Calculated results with some random noise added

Calculations on Si substituting for Y paired with Al on the Y sublattice at nearest-neighbour distance in C-type Y2O3 with approximate HSE06 (remark: some electrons of Al_Y–Si_Y(-2) may be the host's own) yield a (-1/-2) level measured from the valence band maximum of 5.27 eV. With approximate r2SCAN, we obtain for Ta atom at an interstitial site, q = +5 in zircon, ZrSiO4 a hopping barrier for long-range diffusion (along [0 0 1]) of 1.58 eV. Calculations on Al on Si's site next to N on Si's site in silicon with approximate HSE06 yield a binding energy (positive if they attract) (Al_Si(-1) + N_Si(0) → Al_Si–N_Si(-1)) of 1.16 eV. With approximate HSE06, we obtain for one Al atom in place of a host Hf atom with one Sr atom in place of a host Hf atom as its nearest neighbour in polar orthorhombic HfO2 (remark: the host may rearrange around Al_Hf–Sr_Hf(0)) a binding energy of the complex formed via Al_Hf(0) + Sr_Hf(0) → Al_Hf–Sr_Hf(0) of 1.19 eV.